Estimates from a network trained on simulations for real and hypothetical materials:

* Zr₂TiNb (Fm3̄m, #225): ML-r²SCAN predicted E_gap 0.00 eV